{"formula": "CaMgFe10", "sg": "Pmmm, no. 47", "xc": "ML-r2SCAN meta-GGA", "B_0 [GPa]": 109}
{"formula": "Cu16In7SbO32", "sg": "C2, no. 5", "xc": "ML-r²SCAN+U+rVV10", "B_0 [GPa]": 179}
{"formula": "Y3PtGe3", "sg": "C2/m, no. 12", "xc": "ML-r2SCAN meta-GGA", "B_0 [GPa]": 99}
{"formula": "CsTi3O6", "sg": "C2/m, no. 12", "xc": "ML-DFT (PBEsol)", "B_0 [GPa]": 68}
{"formula": "Mg2Zr2Pd", "sg": "I4/mmm, no. 139", "xc": "ML-r2SCAN meta-GGA", "B_0 [GPa]": 75}
{"formula": "Mg2Ru3IrV4", "sg": "P-4m2", "xc": "ML-r2SCAN meta-GGA", "B_0 [GPa]": 180}
{"formula": "ZnGa2SeS3", "sg": "P1", "xc": "ML-r2SCAN meta-GGA", "B_0 [GPa]": 48.8}
{"formula": "Ti6Ge2C", "sg": "P-3m1, no. 164", "xc": "ML-r2SCAN meta-GGA", "B_0 [GPa]": 141}
{"formula": "Ag6CrWO8", "sg": "I4_1/amd, no. 141", "xc": "ML-r2SCAN meta-GGA", "B_0 [GPa]": 87}
{"formula": "Nb3As5", "sg": "Cm", "xc": "ML-r2SCAN meta-GGA", "B_0 [GPa]": 137}
{"formula": "SrRuPdGe2", "sg": "I-4m2", "xc": "ML-r2SCAN meta-GGA", "B_0 [GPa]": 89}
{"formula": "NaPb6Sc4Si12O36", "sg": "P6/m", "xc": "ML-r2SCAN meta-GGA", "B_0 [GPa]": 84}
{"formula": "Mn3Nb3Ga16C3", "sg": "P63/mcm", "xc": "ML-r2SCAN meta-GGA", "B_0 [GPa]": 112}
{"formula": "NiPd3Ga", "sg": "C2/m, no. 12", "xc": "ML-r2SCAN meta-GGA", "B_0 [GPa]": 173}
{"formula": "Ba2RhZn", "sg": "R-3m, no. 166", "xc": "ML-r²SCAN+rVV10", "B_0 [GPa]": 18.2}
{"formula": "V2Si3NiP3", "sg": "P2_1/c, no. 14", "xc": "ML-r2SCAN meta-GGA", "B_0 [GPa]": 156}